Machine-learning estimates, not calculations

| crystal | theory | remark | separation work [J/m^2] |
|---|---|---|---|
| Pnma GdScO3(100) on F-43m CuBr(110) | ML-estimated r2SCAN+rVV10 | - | 0.98 |
| YRh<sub>2</sub>(111) [Fd-3m] on top of Ba<sub>5</sub>Sb<sub>4</sub>(201) [Cmce] | ML-estimated r2SCAN+rVV10 | this method failed a lab check: work of separation | 1.73 |